Surrogate-model predictions

zinc-blende GaAs, Co interstitial beside Be in place of one Ga atom | estimated HSE06 | binding energy evaluated at the conduction band's bottom: 0.48 eV
rhombohedral perovskite LaAlO3, 1NN complex of interstitial F with Ta occupying one La site | surrogate HSE06 (remark: shallow levels aren't counted) | energy of the 0/-1 transition below the conduction band bottom: 0.66 eV
monoclinic ZrO2, complex of Ca substituting for Zr and interstitial O | estimated HSE06 | binding energy of the -2 complex: 0.5 eV
Sc2O3 (Ia-3), Cd_Sc + V_Sc complex with charge -3, bixbyite | surrogate HSE06 | migration barrier: 2.43 eV
monoclinic Ga2O3, complex of Zn on the Ga site and an O interstitial | ML-HSE06 | fixed-charge binding energy (q = -3): -0.63 eV
InGaZnO4 (P2/m), nearest-neighbour pair of the Zn_Ga substitutional defect and one Ti atom in place of a host In atom, an ordered alloy | estimated HSE06 | binding energy (positive if they attract) (Ti_In(+1) + Zn_Ga(0) → Ti_In–Zn_Ga(+1)): 0.12 eV
α-Al2O3 (R-3c), nearest-neighbour configuration of Zr substituting for Al and a single S atom replacing O | ML-predicted HSE06 (remark: shallow levels aren't counted) | -1/-2 transition level relative to the CBM (downward): 0.13 eV
cubic In2O3, nearest-neighbor pair of a V_In vacancy and a vacant indium site | ML-HSE06 (remark: shallow levels aren't counted) | -1/-3 ionization level above the VBM: 2.29 eV
wurtzite GaN (P63mc), Al on Ga's site next to La on Ga's site | ML-predicted HSE06 | binding energy for E_F pinned at the valence band's top: 0.1 eV
monoclinic HfO2, complex of an interstitial Li atom and a single I atom replacing O at nearest-neighbour separation | ML-estimated HSE06 (remark: shallow levels aren't counted) | thermodynamic +8/+6 level above the valence band: 0.13 eV
cubic diamond (C), Ag on C's site next to interstitial H | ML-predicted HSE06 (remark: shallow levels aren't counted) | thermodynamic charge transition level (0/-1) from the valence band: 2.07 eV
HfZrO4 (Pc), 1NN complex of Se on the O sublattice with the Ag_Zr substitutional defect, an ordered alloy | ML-HSE06 | binding energy (positive if they attract) (Ag_Zr(-1) + Se_O(+2) → Ag_Zr–Se_O(+1)): 3.04 eV